Estimated by a model fitted to DFT

formula	symmetry	system	theory	E_bind (In_Mo (q = -1) + Se_S (q = 0) -> (In_Mo–Se_S) (q = -1), isolated defects minus complex) [eV]
2H-MoS2	P63/mmc	In on Mo's site next to Se on S's site	surrogate hybrid DFT (HSE06)	-0.03